Machine-learning estimates, not calculations

A carbon–lithium defect pair (C<sub>B</sub>–Li<sub>i</sub>) in hexagonal boron nitride was studied in ML-predicted HSE06, where its association energy for C<sub>B</sub><sup>0</sup> + Li<sub>i</sub><sup>0</sup> ⇌ (C<sub>B</sub>-Li<sub>i</sub>)<sup>0</sup> (energy cost of separating the pair) equals 1.91 eV.
Within estimated HSE06, a titanium–iron defect pair (Ti<sub>In</sub>–Fe<sub>i</sub>) in InP (indium phosphide) is found to have an association energy for neutral pair from neutral constituents (energy cost of separating the pair) of 0.26 eV.
As on O's site next to a vacancy of O in wurtzite ZnO (P63mc) was studied in estimated HSE06, where its association energy for As<sub>O</sub><sup>-</sup> + Va<sub>O</sub><sup>0</sup> ⇌ (As<sub>O</sub>-Va<sub>O</sub>)<sup>-</sup> (energy cost of separating the pair) equals 0.53 eV.
A calcium–magnesium defect pair (Ca<sub>Sc</sub>–Mg<sub>Sc</sub>) in cubic scandium oxide (Ia-3) was studied in estimated HSE06, where its association energy for Ca<sub>Sc</sub><sup>-</sup> + Mg<sub>Sc</sub><sup>-</sup> ⇌ (Ca<sub>Sc</sub>-Mg<sub>Sc</sub>)<sup>2-</sup> (energy cost of separating the pair) equals -0.18 eV.